| crystal | space group | system | method | remark | result |
|---|---|---|---|---|---|
| amorphous Ti58Sc23Ir19 oxide | - | - | ML-r2SCAN+rVV10 | a learned potential made the glass | mass density 5.00 g/cm^3 |
| MgCuSi(3 2 0) | No. 216 | - | ML-r²SCAN | - | surface energy per unit area 1.10 J/m2 |
| Cs₂Hg₂PdBr₈ | No. 12 | - | ML-r2SCAN+rVV10 | - | electron effective mass m* 1.99 mₑ |
| Sr₅Ge₂N₆ | No. 15 | Sb_Ge, growth conditions giving the lowest defect formation energy | ML-r2SCAN with HSE06 band edges | further charges may be stable | defect formation energy with E_F halfway between the VBM and CBM 1.80 eV |
| melt-quenched amorphous Ti₀.₄₅Al₀.₄La₀.₁₅O₁.₇₂₅ | - | - | ML-r2SCAN with HSE06's shift | a learned potential made the glass; this method failed a lab check | estimated E_Tauc 4.35 eV |
| Sr4Ca8SbAs7 | Imm2 | - | ML-HSE06 | - | clamped-ion dielectric permittivity ε(∞) 7.37 |
| Au(111) coating on NaF(001) | - | - | ML-r2SCAN+rVV10 | this method failed a lab check | interface separation energy 0.40 J/m2 |
| tantalum(V) oxide (Ta₂O₅) | No. 15 | Nb_Ta | ML-r2SCAN with HSE06 band edges | further charges may be stable | acceptor level (0/-1) above E_v 4.15 eV |
| Na(110) coating on ZnWO₄(010) | - | - | ML-r2SCAN+rVV10 with HSE06 band edges | - | n-type barrier height 0.22 eV |
| Mg₂Al₂TeS₃ | No. 5 | - | ML-r²SCAN | - | bulk modulus 52 GPa |
| PtTeO₃ | No. 11 | - | ML-r2SCAN and r2SCAN+rVV10 | - | low-frequency dielectric constant 10.3 |
| CuPd(110) coating on BeAl₂O₄(100) | - | - | ML-r2SCAN+rVV10 with HSE06 band edges | - | n-type barrier height 5.52 eV |
| amorphous Ti35Hf34Al16Zr15 oxide | - | - | ML-r2SCAN+rVV10 | a learned potential made the glass | E_form -3.49 eV per atom |
| AgNbO₃/AgTaO₃ interface (substrate: SrTiO₃(001)) | - | - | an ML model of a dielectric-dependent hybrid with spin–orbit coupling | this method failed a lab check | valence band offset E_v(first layer) − E_v(second layer) 0.30 eV |
| Mg on 3C-SiC(001) | - | - | ML-r²SCAN | - | interfacial energy γ 1.66 J/m2 |
| LaGaTeO₆ | No. 163 | - | ML-HSE06 | - | clamped-ion dielectric permittivity ε(∞) 3.50 |
| MnGe₃O₈ | No. 71 | - | ML-r2SCAN+rVV10, quasi-harmonic to first order | - | r²SCAN orientation-averaged coefficient of linear thermal expansion at 300 K 5.1 ppm/K |
| β-Ga₂O₃(-201) covered by PdGe | - | - | ML-r²SCAN | - | interfacial energy γ 1.44 J/m2 |
| HgCdTe2 | P3m1 | Li on Hg's site | ML-r2SCAN+rVV10 with HSE06 band edges | further charges may be stable | acceptor level (0/-1) above E_v 0.04 eV |
| Y₂Zn₅In₄O₁₄ | No. 2 | - | ML-r2SCAN+U | - | bulk modulus 152 GPa |
| ZnS(0001)A (P6₃mc) [4H polytype]/GaN(10-10) (P6₃mc) | - | - | ML-r2SCAN+rVV10 | this method failed a lab check | work of separation per unit area 1.51 J/m2 |
| Ba₆Al₉Ga₄Pb₈Au₃ | No. 3 | - | ML-r²SCAN | - | Drude plasma energy ħΩ_p 2.86 eV |
| silicon dioxide (SiO₂) | No. 122 | Ga_Si | ML-HSE06 | further charges may be stable | acceptor level (0/-1) above E_v 1.77 eV |
| CuZn(110) coating on Li₂CO₃(001) | - | - | ML-r2SCAN+rVV10 | this method failed a lab check | interface separation energy 0.34 J/m2 |
| V₂Ag₄Ir₉ | No. 12 | - | ML-r²SCAN | - | Drude plasma energy ħΩ_p 3.55 eV |
| Th₃Al₂₀Ge₆ | No. 225 | - | ML-r²SCAN | - | bulk modulus 85 GPa |
| Ni(111) on B-ended VB2(0001) (aluminium diboride structure) | - | - | ML-r2SCAN+rVV10 | this method failed a lab check | interface separation energy 4.63 J/m2 |
| La₅Bi₃O₁₂ | No. 19 | - | ML-r2SCAN+U+rVV10 | - | shear modulus of elasticity 34.4 GPa |
| BiSn₃Se₆ | No. 11 | - | ML-r2SCAN+rVV10 | - | ΔH_f -0.39 eV per atom |
| Ti₄TlBiSe₁₃ | No. 140 | - | ML-r2SCAN+rVV10 | - | Drude plasma energy ħΩ_p 1.42 eV |
| amorphous Si24B36C33H7 at 1.835 g/cm³ | - | - | ML-r2SCAN+rVV10 | a learned potential made the glass | E_form 0.33 eV per atom |
| Pm-3m HoTl(110) on R-3 CaPdF6(01-12) | - | - | ML-r2SCAN+rVV10 with HSE06 band edges | this method failed a lab check; 4f levels left out | n-type barrier height 0.96 eV |